Output of a DFT surrogate for possibly hypothetical materials (not first-principles results)

Crystal & Symmetry & Method & Static dielectric constant ε$_{0}$ \\
\hline
sodium hexafluorogallate (Na$_{3}$GaF$_{6}$) & P2$_{1}$/c, no. 14 & ML-r2SCAN & 7.2 \\
Sr2Ca2ZrTiO8 & Fmm2 & ML-r2SCAN & 41.2 \\
TlCuHfS3 & P21/m & ML-r2SCAN & 24.9 \\
K3Ba4Li3Mg5P8 & Pmma & ML-r2SCAN & 15.4 \\
Ba$_{2}$La$_{3}$Sn$_{3}$O$_{12}$F & P6$_{3}$/m, no. 176 & ML-r2SCAN & 16.0 \\
ordered Mg$_{0.5}$Zn$_{0.5}$BeTe$_{2}$ & P2$_{1}$, no. 4 & ML-r2SCAN and r2SCAN+rVV10 & 8.7 \\
K4Re2O9 & P1 & ML-r2SCAN & 6.49 \\
Sr2MgAs2 & Ibam & ML-r2SCAN and r2SCAN+rVV10 & 16.3 \\
Ag$_{2}$GeTeO$_{6}$ & P$\bar{3}$1c, no. 163 & ML-r2SCAN & 10.4 \\
Ag$_{3}$SiF$_{7}$ & Cm, no. 8 & ML-r2SCAN & 10.1 \\
CsPb$_{2}$I$_{5}$ & Cmmm, no. 65 & ML-r2SCAN+rVV10 & 31.3 \\
CdCN$_{3}$H$_{6}$I$_{3}$ & Cc, no. 9 & ML-r2SCAN and r2SCAN+rVV10 & 6.01 \\